Machine-learning estimates, not calculations

orthorhombic hafnium oxide in Pca21, (H_i–Ti_Hf) defect complex / surrogate HSE06 (remark: shallow levels aren't counted) / E(2−/3−) - E_VBM 5.26 eV
θ-alumina in C2/m, (Cu_i–N_O) defect complex / estimated HSE06 (remark: shallow levels aren't counted) / E(2+/1+) - E_VBM 1.51 eV
monoclinic zirconia in P21/c, pair made of vanadium at an interstitial site and W on the Zr site / ML-estimated HSE06 (remark: shallow levels aren't counted) / E(2+/1+) - E_VBM 3.24 eV